crystal & functional & valence band lineup (film measured from the substrate) [eV] \\
\hline
Imma Zn2SnO4(010) [spinel (110)] on P63/mmc WSe2(0001) & ML-r²SCAN+rVV10 with HSE06 band edges & -1.2 \\